crystal	space group	system	theory	remark	result
Al2SbP	I-42d	point defect Mn_Al	an ML model of the study of a defect (r2SCAN+rVV10, against HSE06's band edges)	further charges may be stable	defect formation energy at mid-gap under the most favorable growth conditions 1.0 eV
Ag2ZnSiTe4	I-4	point defect F_Te, in the growth environment that most promotes this defect	ML-r2SCAN with HSE06 band edges	further charges may be stable	ΔH_f (E_F = E_VBM + E_g/2) 2.0 eV
MgCl2·2H2O	C2/m	Ru on H's site	an ML model of the study of a defect (r2SCAN, against HSE06's band edges)	further charges may be stable	defect formation energy at mid-gap under the most favorable growth conditions 3.6 eV
Ag2ZnIn2S5	Cm	interstitial H	an ML model of the study of a defect (r2SCAN, against HSE06's band edges)	further charges may be stable	defect formation energy at mid-gap under the most favorable growth conditions 1.0 eV